crystal & space group & method & remark & result \\
\hline
Ga₂AsP(001)/Sc₃In interface & - & ML-r2SCAN with HSE06 band edges & this method failed a lab check & Φ_Bn 0.71 eV \\
K₄SbO₄(110) slab & P-1, #2 & ML-r²SCAN & - & surface energy σ 0.27 J m⁻² \\
crystalline MoPd–HfO₂ interface, with 2 O/nm² at the interface & - & ML-r²SCAN & a learned potential made the glass; this method failed a lab check & effective gate work function φ_m,eff 4.57 eV \\
Ca₅Fe₂O₈(101) slab & Immm, #71 & ML-r²SCAN & - & surface energy σ 1.04 J m⁻² \\